Estimates, from a fitted model

# ML-estimated volume per atom [Å³]
FeP2Pd6 = 14.1
Mo2H2SeO5F2 = 13.9
Li9Sc3ZnP6O25 = 10.7
GdH2BrO2 = 13.1
VMg2IO7 = 13.1
Sr3Pr2In4O12 = 14.2
Al3Ga10Rh = 17.4
Ba2Mn2Ir2O = 22